Estimated by a model fitted to DFT

When In substituting for La paired with Y substituting for Al in rhombohedral LaAlO3 is calculated with ML-HSE06, the pair binding energy for a Fermi level at the conduction band's bottom is 0.34 eV.
We ran ML-predicted HSE06 on Ga on Y's site next to Ge on Y's site in cubic Y2O3 and found that its binding energy in the neutral charge state is 0.5 eV.
When Mg on Hf's site next to interstitial O in monoclinic HfO2 is calculated with ML-predicted HSE06, the binding energy (positive if they attract) (Mg_Hf(-2) + O_i(-2) → Mg_Hf–O_i(-4)) is -0.52 eV.
We ran estimated HSE06 on Li at a site normally held by Zr with a single Ti atom replacing Hf as its nearest neighbour in HfZrO4 (Pc) (an ordered alloy) and found that its binding energy of the pair in charge state 0 is 0.35 eV.
When strontium in place of one hafnium atom beside arsenic on the oxygen site in zircon-type HfSiO4 is calculated with surrogate HSE06, the pair binding energy (As_O(0) + Sr_Hf(-2) → As_O–Sr_Hf(-2)) is 0.27 eV.
We ran ML-predicted HSE06 on substitutional As on the Ge site adjacent to C substituting for O in quartz-type GeO2 and found that its binding energy (positive if they attract) (As_Ge(+1) + C_O(+1) → As_Ge–C_O(+2)) is 0.44 eV.
When one Na atom in an interstitial position directly beside S at a site normally held by Si in diamond cubic Si (Fd-3m) is calculated with ML-HSE06, the binding energy (positive if they attract) (S_Si(0) + Na_i(+1) → S_Si–Na_i(+1)) is 0.68 eV.
When the first-neighbour pair formed by Sn occupying one B site and a vacant As site in zinc-blende BAs is calculated with estimated HSE06, the pair binding energy (Sn_B(+1) + v_As(0) → Sn_B–v_As(+1)) is 2.28 eV.
We ran ML-predicted HSE06 on an extra F atom between lattice sites paired with the Fe_i defect at nearest-neighbour distance in α-Al2O3 and found that its binding energy for E_F pinned at the conduction band's bottom is 0.41 eV.
We ran ML-predicted HSE06 on the nearest-neighbour pair of C on the Si sublattice and interstitial Li in zinc-blende SiGe (an ordered alloy) and found that its binding energy of the +1 complex is -0.06 eV.
When a Ba_Zr substitution next to tantalum substituting for silicon in zircon (ZrSiO4) is calculated with ML-HSE06, the binding energy when E_F lies at mid-gap is 0.86 eV.
We ran surrogate HSE06 on Ca on Ga's site next to Nb on Ga's site in wurtzite GaN (P63mc) and found that its energy lowering upon pairing, Ca_Ga(-1) + Nb_Ga(+1) → Ca_Ga–Nb_Ga(0) is 0.72 eV.
When H at an interstitial site adjacent to the Be_Si substitutional defect in 3C-SiC (F-43m) is calculated with ML-estimated HSE06, the binding energy (attraction positive) for Be_Si(-2) + H_i(+1) → Be_Si–H_i(-1) is 2.84 eV.
We ran ML-HSE06 on F substituting for O next to a Cl_i interstitial in wurtzite ZnO and found that its neutral complex dissociation energy is -0.47 eV.
When substitutional Li on the In sublattice paired with an In_i interstitial in bixbyite In2O3 (Ia-3) is calculated with ML-HSE06, the binding energy (positive if they attract) (Li_In(-2) + In_i(+3) → Li_In–In_i(+1)) is 4.48 eV.
When the first-neighbour pair formed by In on the Zr sublattice and the Cl-on-O substitution in monoclinic ZrO2 (P21/c) is calculated with ML-estimated HSE06, the complex binding energy for total charge -2 is 0.9 eV.
We ran ML-HSE06 on N on S's site next to Se on S's site in bulk 2H-WS2 and found that its binding energy (positive if they attract) (Fermi level at the valence band's top) is -0.02 eV.
We ran estimated HSE06 on the nearest-neighbour pair of a single Nb atom replacing Ga and the Te_O substitutional defect in β-Ga2O3 and found that its binding energy of the neutral pair is 0.25 eV.
We ran ML-predicted HSE06 on Ge occupying one Ti site in the first coordination shell of a vacancy on the O sublattice in antiferrodistortive SrTiO3 and found that its binding energy of the complex formed via Ge_Ti(0) + v_O(+2) → Ge_Ti–v_O(+2) is 0.07 eV.
When Ga on O's site next to interstitial K in anatase TiO2 is calculated with surrogate HSE06, the binding energy (attraction positive) for Ga_O(-1) + K_i(+1) → Ga_O–K_i(0) is 0.26 eV.
When the F_S-Zn_Mo complex in bulk 2H-MoS2 is calculated with estimated HSE06, the energy lowering upon pairing, F_S(0) + Zn_Mo(-1) → F_S–Zn_Mo(-1) is 1.75 eV.
When the Cl_N-Fe_Al pair in wurtzite AlN is calculated with ML-predicted HSE06, the binding energy (positive if they attract) (Cl_N(+2) + Fe_Al(-1) → Cl_N–Fe_Al(+1)) is 1.92 eV.
When the nearest-neighbour configuration of the Ta-on-Ca substitution and the Ag_Ca substitutional defect in α-CaF2 is calculated with estimated HSE06, the binding energy (positive if they attract) (between neutral defects) is 6.35 eV.
We ran ML-predicted HSE06 on the C_Si-Sn_Si pair in beta-Si3N4 and found that its pair binding energy at total charge 0 is 0.45 eV.
When the B_Ge-Be_i pair in germanium is calculated with ML-HSE06, the charge-conserving binding energy for B_Ge(-1) + Be_i(0) → B_Ge–Be_i(-1) is 0.42 eV.
We ran ML-predicted HSE06 on the P_Sc-Zn_Sc pair in cubic Sc2O3 (Ia-3) and found that its complex binding energy with E_F at mid-gap is 1.04 eV.
When Ag on Si's site next to C on O's site in α-quartz SiO2 (P3221) is calculated with estimated HSE06, the binding energy (positive if they attract) (Fermi level at mid-gap) is 4.16 eV.
We ran ML-HSE06 on a single F atom replacing O and Sc at a site normally held by In side by side in crystalline InGaZnO4, with Ga and Zn ordered in rows and found that its charge-conserving binding energy for F_O(+1) + Sc_In(0) → F_O–Sc_In(+1) is 0.13 eV.
We ran ML-estimated HSE06 on the Si-on-C substitution in the first coordination shell of N on the C sublattice in cubic diamond (C) and found that its association energy for N_C(+1) + Si_C(0) → N_C–Si_C(+1) is 1.14 eV.
When K on Ga's site next to O on As's site in CuAu-I ordered InGaAs2 (P-4m2) (an ordered alloy) is calculated with surrogate HSE06, the binding energy (positive if they attract) (between neutral defects) is 2.16 eV.
When Mg on Ce's site next to interstitial Li in ceria (CeO2) is calculated with ML-predicted HSE06, the binding energy (attraction positive) for Mg_Ce(-2) + Li_i(+1) → Mg_Ce–Li_i(-1) is 0.92 eV.
We ran ML-predicted HSE06 on the Ca_Ga-O_As pair in zinc-blende GaAs and found that its binding energy, neutral complex from neutral partners is 2.61 eV.